| formula | symmetry | system | functional | remark | result |
|---|---|---|---|---|---|
| LuSe2 | Immm, no. 71 | - | ML-vdW-DF-cx | - | D_calc 7.51 g cm⁻³ |
| In0.1875Ga0.8125As/Hg0.0625Zn0.9375Se on GaAs(001) | - | - | ML-HSE06 with spin–orbit coupling | - | predicted bandgap of the second layer 2.07 eV |
| Nb2CaCN2 | P63/mmc, no. 194 | - | ML-r2SCAN | - | D_calc 6.22 g cm⁻³ |
| Zr6Si21Ni38As4Pd2 | P4mm, no. 99 | - | ML-r2SCAN | - | absorptive part of the interband relative permittivity at 1.25 eV 29.4 |
| TiPd2Be | P4/mmm | - | ML-r2SCAN | - | largest principal plasma frequency 5.60 eV |
| Sn(100) bonded to NbN(110) (rock salt structure) | - | - | ML-r2SCAN+rVV10 | this method failed a lab check | θ_c 1 degrees |
| Pt2Sr3O | Cmcm, no. 63 | - | ML-r2SCAN+rVV10 | - | elastic stiffness constant C13 40 GPa |
| Ba5Pt2 | C2/c | - | ML-r2SCAN | - | smallest principal plasma frequency 1.44 eV |
| MoGe3P5 | P21/m, no. 11 | - | ML-r2SCAN+rVV10 | - | density of states at the Fermi energy 0.128 per eV per atom |
| Bi2Li2Sb3PS12 | C2/c, no. 15 | - | ML-r2SCAN+rVV10 | - | Debye temperature from the mean phonon frequency 398 K |
| GdCsTe4 | P4/nbm, no. 125 | - | ML-r2SCAN+rVV10 | - | spacing between the uppermost valence band and the next one of like spin 0.573 eV |
| C12B6N2O2S2 | P21/c | - | ML-r2SCAN+rVV10 shifted to the HSE06 gap | - | static index of refraction (electronic only) 2.47 |
| BiCaSbO6 | P-31c, no. 163 | at 300 kelvin | ML-r2SCAN | - | 50% quantile of the κ_L-weighted phonon frequency distribution 60.3 cm⁻¹ |
| Pd4Co5Zn | P4/mmm | - | ML-r2SCAN | - | V/N 13.0 Å³ per atom |
| Fm-3m SrF2(111) on P2/c GdTaO4(11-1) | - | - | ML-r2SCAN+rVV10 with HSE06 band edges | 4f levels left out | conduction band discontinuity ΔE_c (positive if higher in the film) 1.11 eV |
| Mo(111) (Im-3m)/HfS2(0001) (P-3m1) | - | - | ML-r2SCAN+rVV10 with HSE06 band edges | this method failed a lab check | hole Schottky barrier 1.60 eV |